Estimated by a model fitted to DFT

We ran ML-estimated r²SCAN+rVV10 on Rh(100) on top of ZrTe5(010) and found that its work of separation is 1.94 J/m^2.

We ran ML-estimated r²SCAN+rVV10 on Ru4Si3(010) on top of SiO2(101) (P4_12_12) (remark: this method failed a lab check: work of separation) and found that its work of separation is 2.19 J/m^2.

We ran ML-estimated r²SCAN+rVV10 on TiSi2(111) (Fddd) on top of Gd2BiO2(101) and found that its work of separation is 1.32 J/m^2.

When NiAl(110) on top of RbLaO2(0001) is calculated with ML-estimated r²SCAN+rVV10 (remark: this method failed a lab check: work of separation), the work of separation is 0.45 J/m^2.

When Ti2InN(0001) on top of Ti3O(10-10) is calculated with ML-estimated r²SCAN+rVV10, the work of separation is 3.66 J/m^2.

We ran ML-estimated r²SCAN+rVV10 on I4/mmm Sr4As2O(101) on R-3 MgTiO3(0001) and found that its work of separation is 1.52 J/m^2.

When Pm-3m Cu3Au(111) on R-3m Cs2O(0001) is calculated with ML-estimated r²SCAN+rVV10 (remark: this method failed a lab check: work of separation), the work of separation is 0.63 J/m^2.

When Pm-3m FeNi3(111) on P63/mmc Na3P(10-10) is calculated with ML-estimated r²SCAN+rVV10 (remark: this method failed a lab check: work of separation), the work of separation is 1.39 J/m^2.

When Ta(100) on top of TiO2(112) (I4_1/amd) is calculated with ML-estimated r²SCAN+rVV10 (remark: this method failed a lab check: work of separation), the work of separation is 2.3 J/m^2.

When SrAg5(0001) on top of CoAl(110) is calculated with ML-estimated r²SCAN+rVV10, the work of separation is 2.39 J/m^2.

We ran ML-estimated r²SCAN+rVV10 on CuSe2(010) on top of Ca2Nb2O7(110) (remark: this method failed a lab check: work of separation) and found that its work of separation is 0.41 J/m^2.

When YB4(100) on top of Ir3Si(110) is calculated with ML-estimated r²SCAN+rVV10, the work of separation is 4.15 J/m^2.

We ran ML-estimated r²SCAN+rVV10 on MgO(100) on top of CaIn2P2(10-10) and found that its work of separation is 0.38 J/m^2.

When Bi(01-12) on top of Li2Te(110) is calculated with ML-estimated r²SCAN+rVV10 (remark: this method failed a lab check: work of separation), the work of separation is 0.3 J/m^2.

When Fd-3m ScNi2(111) on P63/mmc Be(0001) is calculated with ML-estimated r²SCAN+rVV10, the work of separation is 4.23 J/m^2.

When Hf5Ge3(0001) on top of Co2FeAl(111) is calculated with ML-estimated r²SCAN+rVV10, the work of separation is 4.29 J/m^2.

We ran ML-estimated r²SCAN+rVV10 on Pm-3m TmIn3(100) on P63/mmc Hf2S(10-12) and found that its work of separation is 2.88 J/m^2.

We ran ML-estimated r²SCAN+rVV10 on Li(110) on top of VNi3(101) and found that its work of separation is 2.73 J/m^2.

We ran ML-estimated r²SCAN+rVV10 on MgPd(110) on top of Hf3AlN(001) and found that its work of separation is 2.63 J/m^2.

We ran ML-estimated r²SCAN+rVV10 on WSi2(101) on top of OsAs2(010) (remark: this method failed a lab check: work of separation) and found that its work of separation is 2.39 J/m^2.

We ran ML-estimated r²SCAN+rVV10 on Ta5Si3(101) on top of Pd7Se4(100) and found that its work of separation is 4.08 J/m^2.

We ran ML-estimated r²SCAN+rVV10 on Rh(100) on top of LaGaO3(100) (remark: this method failed a lab check: work of separation) and found that its work of separation is 1.84 J/m^2.

We ran ML-estimated r²SCAN+rVV10 on CuAl(001) on top of Fe(111) and found that its work of separation is 3.52 J/m^2.

We ran ML-estimated r²SCAN+rVV10 on Pd4S(100) on top of CdCl2(0001) (remark: this method failed a lab check: work of separation) and found that its work of separation is 0.52 J/m^2.